Properties predicted by machine learning for known or invented materials (not simulated directly)

Compound, Functional, Remark, Result
amorphous Ge29Sb11Si10Se50, ML-r2SCAN+D3, a learned potential made the glass, estimated band gap excluding tail states 1.48 eV
amorphous Si93W7 oxynitride with 12% N, ML-HSE06, a learned potential made the glass, estimated electronic band gap taking tail states into account 4.00 eV
amorphous Si0.62La0.24Y0.14O1.678N0.088, ML-r2SCAN, a learned potential made the glass, estimated electronic band gap taking tail states into account 4.08 eV
amorphous Si16As32Te16S36, ML-HSE06, a learned potential made the glass, estimated band gap excluding tail states 2.19 eV
amorphous Si29Sb17Se54, ML-HSE06, a learned potential made the glass, estimated band gap excluding tail states 2.23 eV
amorphous Si31Sb23S46, ML-r2SCAN+D3, a learned potential made the glass, estimated band gap excluding tail states 1.84 eV
amorphous Mo51Si49 oxynitride with 30% N, ML-HSE06, a learned potential made the glass, estimated electronic band gap taking tail states into account 2.85 eV
amorphous (La2O3)0.45(Al2O3)0.33(In2O3)0.22, ML-r2SCAN, a learned potential made the glass, estimated electronic band gap taking tail states into account 3.61 eV